Surrogate-model predictions

| compound | system | theory | binding energy (Fermi level at the conduction band's bottom) [eV] |
|---|---|---|---|
| wurtzite AlN | hafnium atom occupying an aluminum site beside iron at an aluminum site | ML-HSE06 | 0.57 |